Machine-learning estimates, not calculations

## Pd (110) (Fm-3m)/Ti5Si3 (10-11) (P63/mcm)
estimated r2SCAN+rVV10 results
work of separation: 5 J/m²

## VNi3 (101) (I4/mmm)/Co2AlSi2 (0001) (P-3m1)
estimated r2SCAN+rVV10 results
work of separation: 4.5 J/m²